Estimates from a network trained on simulations (not calculations)

We ran ML-r2SCAN+rVV10 on the (201) monoclinic tin(II) phenylphosphonate surface (space group Cc) (from the bulk band edges) and found that its ionization energy is 6.17 eV.

When the (010) triclinic MgTi3NiO8 surface (space group P-1) (from the bulk band edges) is calculated with ML-r2SCAN+U, the ionization energy is 7.00 eV.

When the (112) surface of SrSnS3 (space group Pnma) (from the bulk band edges) is calculated with ML-r2SCAN+rVV10, the ionization energy is 6.03 eV.

When the (100) monoclinic CsMgScSe3 surface (space group P21/m) (from the bulk band edges) is calculated with ML-DFT (r2SCAN), the ionization energy is 3.60 eV.

When the (100) orthorhombic FeSiGeO4 surface (space group Pnma) (from the bulk band edges) is calculated with ML-r2SCAN+U, the ionization energy is 5.16 eV.

We ran ML-DFT (r2SCAN) on the (010) surface of KBeCrS3 (space group Cmcm) (from the bulk band edges) and found that its ionization energy is 2.72 eV.

When the (0001) rhombohedral Na2Pb(OH)6 surface (space group R-3) (from the bulk band edges) is calculated with ML-DFT (r2SCAN), the ionization energy is 5.85 eV.

We ran ML-hybrid DFT (HSE06) on the (010) surface of GaIn2Sb3 (space group Cc) (from the bulk band edges) and found that its ionization energy is 4.78 eV.

We ran ML-DFT (r2SCAN) on the (162) orthorhombic KTaB2O6 surface (space group Pmn21) (from the bulk band edges) and found that its ionization energy is 7.35 eV.

We ran ML-r2SCAN+rVV10 on the (011) surface of BaSrCu2S3 (space group P212121) (from the bulk band edges) and found that its ionization energy is 3.87 eV.

We ran ML-r2SCAN+U on the (001) surface of TiAs4O8 (space group C2) (from the bulk band edges) and found that its ionization energy is 6.17 eV.

When the (010) triclinic CsRbHfS4 surface (space group P-1) (from the bulk band edges) is calculated with ML-DFT (r2SCAN), the ionization energy is 4.21 eV.

We ran ML-hybrid DFT (HSE06) on the (100) cubic YNiBi surface (space group F-43m) (from the bulk band edges) and found that its ionization energy is 3.58 eV.

We ran ML-hybrid DFT (HSE06) on the (100) triclinic Nd2Al4O9 surface (space group P-1) (from the bulk band edges) (remark: 4f levels left out) and found that its ionization energy is 6.96 eV.

When the (102) monoclinic Np3UTl11Ag3Se15 surface (space group P21) (from the bulk band edges) is calculated with ML-hybrid DFT (HSE06), the ionization energy is 4.96 eV.

When the (010) orthorhombic Dy3InS6 surface (space group Pnnm) (from the bulk band edges) is calculated with ML-DFT (r2SCAN) (remark: 4f levels left out), the ionization energy is 6.17 eV.

When the (010) orthorhombic arsenic dioxide surface (space group Pnna) (from the bulk band edges) is calculated with ML-DFT (r2SCAN), the ionization energy is 7.74 eV.

We ran ML-DFT (r2SCAN) on the (10-14) surface of ZnGaAsS (space group R-3) (from the bulk band edges) and found that its ionization energy is 5.32 eV.

When the (010) orthorhombic Ca4La4Cu3AuSe8S4 surface (space group Cmcm) (from the bulk band edges) is calculated with ML-DFT (r2SCAN), the ionization energy is 4.63 eV.

We ran ML-DFT (r2SCAN) on the (010) triclinic Sr(PF6)F surface (space group P-1) (from the bulk band edges) and found that its ionization energy is 9.27 eV.

We ran ML-hybrid DFT (HSE06) on the (001) monoclinic Y3Mg6InSe12 surface (space group C2/m) (from the bulk band edges) and found that its ionization energy is 6.15 eV.

When the (100) monoclinic Ba3TiO2(BO3)2 surface (space group C2/m) (from the bulk band edges) is calculated with ML-DFT (r2SCAN), the ionization energy is 5.46 eV.

We ran ML-hybrid DFT (HSE06) on the (103) triclinic C2H3N3OS surface (space group P-1) (from the bulk band edges) and found that its ionization energy is 6.79 eV.

When the (0001) surface plane of trigonal Dy2O2(SN2) (space group P-3m1) (from the bulk band edges) is calculated with ML-DFT (r2SCAN) (remark: 4f levels left out), the ionization energy is 6.00 eV.